In place of calculations or measurements, all entries below give a machine-learned model's estimate of what the named method would yield. Some random noise has been added.

For one S atom in an interstitial position at the interface that Ge(001) forms with LaSi2 (remark: an idealized interface), the dopant segregation energy (positive if the dopant prefers the semiconductor interior to every interface site) at the estimated r2SCAN level of theory is -3.59 eV.
For interstitial Al at an interface site in the Pt2Si/Si(111) stack (remark: an idealized interface), we find the estimated r2SCAN segregation energy (final minus initial energy as the dopant leaves the semiconductor interior for the best interface site) to be -2.97 eV.
Next is the Sb/Si(110) heterointerface hosting interstitial Zn (remark: an idealized interface), where estimated r2SCAN puts the segregation energy per dopant atom at -2.0 eV.
The predicted segregation energy (energy change on moving the dopant from inside the semiconductor to its most stable interface site) for one Mo atom in an interstitial position in the interfacial region of HfN/Si(111) (remark: an idealized interface), using estimated r2SCAN, is -1.4 eV.
The interface segregation energy (lowest-energy interface site minus semiconductor bulk site) that estimated r2SCAN assigns to the Se-on-Ge substitution at the interface of NbGe2 on Ge(110) (remark: an idealized interface) is -2.6 eV.
Using estimated r2SCAN, we find that the interfacial segregation energy (energy at the preferred interface site, taking the semiconductor interior as zero) for an extra Sc atom between lattice sites at the Si(001) face beneath a layer of amorphous Y2O3 (remark: an idealized interface; a learned potential made the glass) is -3.3 eV.
Note on an interface between NiSi2 and Ge(110) containing the Cu_i defect (remark: an idealized interface): segregation energy (dopant energy at the best interface site minus that inside the semiconductor) with estimated r2SCAN is -0.9 eV.
